Learned estimates of DFT results (not first-principles results):

With ML-r2SCAN with HSE06's shift, we obtain for non-crystalline Ge–Si–Te–Se (29 at.% Ge, 15 at.% Si, 36 at.% Te and 20 at.% Se) (remark: a learned potential made the glass; this method failed a lab check) a predicted Tauc gap of 0.84 eV. Calculations on non-crystalline Bi0.69Y0.24Ti0.07Ox with ML-r2SCAN with HSE06's shift (remark: a learned potential made the glass; this method failed a lab check) yield a predicted Tauc gap of 3.20 eV. With ML-r2SCAN with HSE06's shift, we obtain for non-crystalline Ca0.56Ga0.44Ox (remark: a learned potential made the glass; this method failed a lab check) a predicted Tauc gap of 4.08 eV. With ML-r2SCAN with HSE06's shift, we obtain for non-crystalline Ta0.46W0.2Hf0.17Sr0.17Ox (remark: a learned potential made the glass; this method failed a lab check) a predicted Tauc gap of 4.43 eV. Calculations on non-crystalline Si-B-O-N (cation ratio Si:B = 91:9, N/(N+O) = 0.45) with ML-r2SCAN with HSE06's shift (remark: a learned potential made the glass; this method failed a lab check) yield a predicted Tauc gap of 5.15 eV. Calculations on non-crystalline La-Si-Al-O-N (cation ratio La:Si:Al = 68:29:3, N/(N+O) = 0.21) with ML-r2SCAN with HSE06's shift (remark: a learned potential made the glass; this method failed a lab check) yield a predicted Tauc gap of 3.93 eV. With ML-r2SCAN with HSE06's shift, we obtain for non-crystalline Al-Si-Ca-O-N (cation ratio Al:Si:Ca = 46:41:13, N/(N+O) = 0.31) (remark: a learned potential made the glass; this method failed a lab check) a predicted Tauc gap of 5.23 eV. With ML-r2SCAN with HSE06's shift, we obtain for non-crystalline Hf-Si-Zr-O-N (cation ratio Hf:Si:Zr = 78:15:7, N/(N+O) = 0.47) (remark: a learned potential made the glass; this method failed a lab check) a predicted Tauc gap of 3.41 eV. With ML-r2SCAN with HSE06's shift, we obtain for amorphous Si81Na15Zn4 oxide (remark: a learned potential made the glass; this method failed a lab check) a predicted Tauc gap of 6.30 eV. Calculations on amorphous Ta54Al46 oxide with ML-r2SCAN with HSE06's shift (remark: a learned potential made the glass; this method failed a lab check) yield a predicted Tauc gap of 4.88 eV. With ML-r2SCAN with HSE06's shift, we obtain for non-crystalline Al-Si-O-N (cation ratio Al:Si = 53:47, N/(N+O) = 0.43) (remark: a learned potential made the glass; this method failed a lab check) a predicted Tauc gap of 5.07 eV. With ML-r2SCAN with HSE06's shift, we obtain for non-crystalline Ag–Sb–Te (17 at.% Ag, 5 at.% Sb and 78 at.% Te) (remark: a learned potential made the glass; this method failed a lab check) a predicted Tauc gap of 0.32 eV. With ML-r2SCAN with HSE06's shift, we obtain for non-crystalline As–Te–Se (2 at.% As, 23 at.% Te and 75 at.% Se) (remark: a learned potential made the glass; this method failed a lab check) a predicted Tauc gap of 0.99 eV. Calculations on non-crystalline Hf0.59Lu0.23Zr0.09Al0.09Ox with ML-r2SCAN with HSE06's shift (remark: a learned potential made the glass; this method failed a lab check) yield a predicted Tauc gap of 5.45 eV. With ML-r2SCAN with HSE06's shift, we obtain for amorphous Ba56Ta44 oxide (remark: a learned potential made the glass; this method failed a lab check) a predicted Tauc gap of 5.26 eV. Calculations on non-crystalline Al-Sc-Si-Hf-O-N (cation ratio Al:Sc:Si:Hf = 57:29:11:3, N/(N+O) = 0.31) with ML-r2SCAN with HSE06's shift (remark: a learned potential made the glass; this method failed a lab check) yield a predicted Tauc gap of 4.46 eV. Calculations on amorphous N58Al31Si11 oxide with ML-r2SCAN with HSE06's shift (remark: a learned potential made the glass; this method failed a lab check) yield a predicted Tauc gap of 4.78 eV. Calculations on non-crystalline Si-Zr-Ca-O-N (cation ratio Si:Zr:Ca = 65:26:9, N/(N+O) = 0.42) with ML-r2SCAN with HSE06's shift (remark: a learned potential made the glass; this method failed a lab check) yield a predicted Tauc gap of 3.87 eV. With ML-r2SCAN with HSE06's shift, we obtain for non-crystalline Nb-Sr-O-N (cation ratio Nb:Sr = 72:28, N/(N+O) = 0.16) (remark: a learned potential made the glass; this method failed a lab check) a predicted Tauc gap of 3.73 eV. Calculations on non-crystalline Ba–Sb–Se (14 at.% Ba, 44 at.% Sb and 42 at.% Se) with ML-r2SCAN with HSE06's shift (remark: a learned potential made the glass; this method failed a lab check) yield a predicted Tauc gap of 1.07 eV. With ML-r2SCAN with HSE06's shift, we obtain for amorphous As16Ge23Se61 (remark: a learned potential made the glass; this method failed a lab check) a predicted Tauc gap of 1.57 eV. Calculations on amorphous Fe58Al24Si12Ta6 oxide with ML-r2SCAN with HSE06's shift (remark: a learned potential made the glass; this method failed a lab check) yield a predicted Tauc gap of 4.18 eV. Calculations on amorphous Zr83Al17 oxide with ML-r2SCAN with HSE06's shift (remark: a learned potential made the glass; this method failed a lab check) yield a predicted Tauc gap of 5.16 eV. With ML-r2SCAN with HSE06's shift, we obtain for non-crystalline Hf0.35Al0.29Te0.27Zr0.09Ox (remark: a learned potential made the glass; this method failed a lab check) a predicted Tauc gap of 4.21 eV. Calculations on non-crystalline Sn0.68Ca0.19Zn0.13Ox with ML-r2SCAN with HSE06's shift (remark: a learned potential made the glass; this method failed a lab check) yield a predicted Tauc gap of 2.57 eV. With ML-r2SCAN with HSE06's shift, we obtain for non-crystalline Ge–Sb–Te–Se (52 at.% Ge, 19 at.% Sb, 14 at.% Te and 15 at.% Se) (remark: a learned potential made the glass; this method failed a lab check) a predicted Tauc gap of 0.35 eV. Calculations on amorphous Si53Ir47 oxide with ML-r2SCAN with HSE06's shift (remark: a learned potential made the glass; this method failed a lab check) yield a predicted Tauc gap of 4.14 eV. With ML-r2SCAN with HSE06's shift, we obtain for non-crystalline Nb0.61La0.22P0.17Ox (remark: a learned potential made the glass; this method failed a lab check) a predicted Tauc gap of 4.40 eV. Calculations on non-crystalline Al-Hf-O-N (cation ratio Al:Hf = 93:7, N/(N+O) = 0.5) with ML-r2SCAN with HSE06's shift (remark: a learned potential made the glass; this method failed a lab check) yield a predicted Tauc gap of 4.19 eV. Calculations on non-crystalline Al-La-Y-O-N (cation ratio Al:La:Y = 61:28:11, N/(N+O) = 0.38) with ML-r2SCAN with HSE06's shift (remark: a learned potential made the glass; this method failed a lab check) yield a predicted Tauc gap of 3.92 eV. With ML-r2SCAN with HSE06's shift, we obtain for non-crystalline Si-Hf-Al-O-N (cation ratio Si:Hf:Al = 40:30:30, N/(N+O) = 0.5) (remark: a learned potential made the glass; this method failed a lab check) a predicted Tauc gap of 4.07 eV. Calculations on non-crystalline Al0.6Hf0.35Nb0.05Ox with ML-r2SCAN with HSE06's shift (remark: a learned potential made the glass; this method failed a lab check) yield a predicted Tauc gap of 4.64 eV.